Predictions of a model fitted to DFT.

monoclinic CuBi$_{2}$Te$_{3}$AuSe$_{4}$ (#11), Au$_{\mathrm{Cu}}$ by ML-r²SCAN with HSE06 band edges (remark: further charges may be stable) => acceptor level (0/-) above E$_{v}$ 0.4 eV
NaNbO3/La0.5Y0.5Al0.75Ga0.25O3 on Ba0.5Ca0.5HfO3(001) by an ML model of a dielectric-dependent hybrid with spin–orbit coupling (remark: this method failed a lab check) => valence band offset of NaNbO$_{3}$ with respect to La$_{0.5}$Y$_{0.5}$Al$_{0.75}$Ga$_{0.25}$O$_{3}$ 0.4 eV
NiRhVO6 (P42nm) by ML-r²SCAN+U and HSE06 => static dielectric constant 65
Rb12Ba4Na3PCl20 (P212121) by ML-r²SCAN+rVV10 => predicted electronic band gap 2.2 eV
amorphous As38Si9Se22Ge31 by ML-r²SCAN+D3 (remark: a learned potential made the glass) => formation energy 0.0 eV per atom
Co(0001)/SiC(11−20) (4H type) by ML-r²SCAN+rVV10 (remark: this method failed a lab check) => separation work 3.2 J/m²
orthorhombic BaHo$_{2}$O$_{4}$ (#62) by ML-DFT (r2SCAN) => rigidity modulus 67 GPa
trigonal NaTl$_{3}$Cr$_{2}$O$_{8}$ (#164) by ML-hybrid DFT (HSE06) => high-frequency dielectric constant 4.1
PrO(VO3) (P2/m) by ML-r²SCANh (remark: without LO-TO splitting) => top zone-centre optical mode 944 cm⁻¹
34.2Ta$_{2}$O$_{5}$-25Bi$_{2}$O$_{3}$-33.3TiO$_{2}$-7.5La$_{2}$O$_{3}$ glass (mol%) by ML-r²SCAN+rVV10 (remark: a learned potential made the glass) => Young's modulus E 79 GPa
cubic Sc$_{3}$SbS$_{3}$ (#214) by ML-hybrid DFT (HSE06) => predicted electronic band gap 0.4 eV
tetragonal platinous sulfide (#131), (102) slab by ML-DFT (r2SCAN) => surface energy γ 1.0 J/m²
monoclinic MnPd$_{3}$Te$_{8}$ (#12) by ML-r²SCAN+rVV10 => ΔH$_{f}$ -0.3 eV per atom
triclinic Ca$_{2}$HfTiGeO$_{8}$ (#2), (011) slab, from the bulk band edges by ML-DFT (r2SCAN) => VBM depth below vacuum 6.7 eV
Pr3ZrBi5 (P63/mcm), neutral Zr vacancy, Zr-rich by ML-r²SCAN+rVV10 => formation energy E$_{f}$ 2.3 eV
β-Al$_{0.25}$In$_{0.25}$Ga$_{1.5}$O$_{3}$/β-(Al$_{x}$In$_{1-x}$)$_{2}$O$_{3}$ (x = 0.75) heterojunction on a (010) β-Ga$_{2}$O$_{3}$ substrate by an ML model of a dielectric-dependent hybrid with spin–orbit coupling (remark: this method failed a lab check) => valence band offset of β-Al$_{0.25}$In$_{0.25}$Ga$_{1.5}$O$_{3}$ with respect to β-Al$_{1.5}$In$_{0.5}$O$_{3}$ 0.2 eV
cubic ZrNb$_{3}$ (#225), (210) slab by ML-DFT (r2SCAN) => vacuum work function 3.8 eV
tetragonal Mn$_{2}$Au$_{2}$Te (#119) by ML-r²SCAN+rVV10 => rigidity modulus 19 GPa
orthorhombic CdBe$_{2}$Te$_{3}$ (#36), Co$_{\mathrm{Be}}$ by ML-r²SCAN+rVV10 with HSE06 band edges (remark: further charges may be stable) => donor level (+/0) above E$_{v}$ 0.0 eV
hexagonal ZnNi$_{3}$In$_{2}$ (#191) by ML-DFT (r2SCAN) => ΔH$_{f}$ -0.1 eV per atom
monoclinic SiRu$_{2}$O$_{6}$ (#14) by ML-DFT (r2SCAN) => ΔH$_{f}$ -1.7 eV per atom
monoclinic Na$_{4}$Be$_{3}$O$_{5}$ (#15) by ML-DFT (r2SCAN) => static dielectric constant 7
I4/mcm CuAl2(110) on I-42d MgSiAs2(110) by ML-r²SCAN+rVV10 with HSE06 band edges (remark: this method failed a lab check) => n-type SBH 0.7 eV
DyH$_{2}$(111) [Fm-3m] deposited on Bi$_{2}$Te$_{3}$(0001) [R-3m] by ML-r²SCAN+rVV10 with HSE06 band edges (remark: this method failed a lab check; 4f levels left out) => n-type SBH -0.9 eV